Values estimated by a neural network for real and hypothetical materials (not calculations).

Q: What does ML-GW (G0W0@r²SCAN) give for Pd$_3$Se$_2$S$_4$ [Cmme]?
A: The predicted energy gap is 0.82 eV.

Task: estimate the ML-HSE06 hybrid DFT result for Mn$_3$Cu$_2$Bi$_5$O$_{10}$F$_5$ [C2/m].
Answer: predicted energy gap 2.41 eV

Q: What does ML-GW (G0W0@r²SCAN) give for Ca2Ta2As4C2O17 [P-1]?
A: The predicted energy gap is 5.77 eV.

Q: What does ML-HSE06 hybrid DFT give for SnIF [Pmmn]?
A: The predicted energy gap is 2.40 eV.

Task: estimate the ML-evGW0 result for TiSiON$_2$ [Cm].
Answer: predicted energy gap 2.92 eV

Task: estimate the ML-HSE06 hybrid DFT result for KTl$_2$GaI$_4$ [P2/m].
Answer: predicted energy gap 2.52 eV

Q: What does ML-HSE06 hybrid DFT give for Rb$_3$CeSb$_2$Te$_6$ [C2/m]?
A: The predicted energy gap is 1.99 eV.

Task: estimate the ML-HSE06 hybrid DFT result for C$_{26}$H$_{18}$F$_8$Cl$_4$O$_8$ [P-1].
Answer: predicted energy gap 3.57 eV

Task: estimate the ML-HSE06 hybrid DFT result for Sr5Ta2As3Pd5O25 [Pm].
Answer: predicted energy gap 0.67 eV

Task: estimate the ML-HSE06 hybrid DFT result for Cs$_2$NpZn$_2$SiTe$_6$ [P2$_1$/c].
Answer: predicted energy gap 1.43 eV

Q: What does ML-HSE06 hybrid DFT give for Nd$_2$Ti$_3$O$_8$Cl$_2$ [P-42$_1$m] (remark: 4f levels left out)?
A: The predicted energy gap is 4.35 eV.

Task: estimate the ML-HSE06 hybrid DFT result for Li$_2$PtSi$_3$ [P6$_3$/mmc].
Answer: predicted energy gap 0.00 eV